{"compound": "a-Hf₀.₄₂Nb₀.₃₉La₀.₁₉O₂.₁", "method": "ML-r2SCAN+rVV10", "remark": "a learned potential made the glass", "elastic modulus (E) [GPa]": 101}
{"compound": "a-Ge₀.₃₇Te₀.₁₂S₀.₅₁", "method": "ML-DFT-r2SCAN", "remark": "a learned potential made the glass", "static relative permittivity ε_r": 10.2}